Machine-learning estimates, not calculations

With ML-estimated r2SCAN+rVV10, we obtain for P63mc GaN(10-10) on I4/mcm TlInSe2(100) a work of separation of 0.55 J/m2.